compound, theory, remark, interfacial work of separation [J m⁻²]
Fm-3m ZrN(100) grown on F-43m GaAs(100), ML-r²SCAN+rVV10, this method failed a lab check, 1.5
Im-3m Nb(110) on Fd-3m LaRu2(100), ML-r²SCAN+rVV10, this method failed a lab check, 4.0
Fm-3m KCl(100) grown on P4_12_12 SiO2(001), ML-r²SCAN+rVV10, this method failed a lab check, 1.0
I4_1md TaP(001) grown on P-3m1 Tm2O2S(0001), ML-r²SCAN+rVV10, this method failed a lab check, 2.2
Pnma Ni2Ge(100) grown on P6_3mc AlN(11-20), ML-r²SCAN+rVV10, this method failed a lab check, 2.2
P-4m2 AlInP2(100) [zincblende (110)] grown on Fm-3m SrO(100), ML-r²SCAN+rVV10, this method failed a lab check, 0.8
R-3m Ba3Nb2O8(0001) on Pmn21 Cu2HgSiS4(110), ML-r²SCAN+rVV10, this method failed a lab check, 0.5
Fm-3m TiN(100) on P63/mmc WB2(0001), ML-r²SCAN+rVV10, this method failed a lab check, 3.0
"Im-3 IrAs3(110) grown on Fd-3m YRh2(111), fit 3", ML-r²SCAN+rVV10, this method failed a lab check, 3.4
Pm-3m RbCaF3(110) on I-42d AgAlTe2(110), ML-r²SCAN+rVV10, this method failed a lab check, 0.8
P6/mmm YSi2(10-11) grown on Amm2 BaTiO3(100), ML-r²SCAN+rVV10, this method failed a lab check, 1.4
I4/mcm Co2B(101) grown on Pnma YScO3(001), ML-r²SCAN+rVV10, this method failed a lab check, 2.0
Im-3m W(111) grown on R3m InGaZnO4(11-20), ML-r²SCAN+rVV10, this method failed a lab check, 2.7
Pnna BiNbO4(010) grown on R3c BiFeO3(11-20), ML-r²SCAN+rVV10, this method failed a lab check, 1.0
P3_221 SiO2(10-10) grown on P-62m CaAgAs(10-10), ML-r²SCAN+rVV10, this method failed a lab check, 2.5
I4/mmm NbPd3(001) grown on R-3 Zn2SiO4(21-31), ML-r²SCAN+rVV10, this method failed a lab check, 2.4